ML estimates for materials that may not exist (not simulated directly)

ML-r2SCAN run on cubic NbC [Fm3̄m] finished: r2SCAN plasma frequency = 7.7 eV
ML-r2SCAN run on tetragonal MnAl₆Ni₂Ru₃ [I4mm] finished: plasma energy = 3.4 eV
ML-r2SCAN+rVV10 with HSE06 band edges run on cubic antiperovskite Sr₃BiN(110)/rhombohedral ZnSnF₆(011̄2) interface finished: valence band step from ZnSnF₆ to Sr₃BiN = 5.9 eV
ML-r2SCAN run on tetragonal La₂Tm₃Zr₅Al₅Zn₅ [I4̄m2] finished: plasma energy = 1.8 eV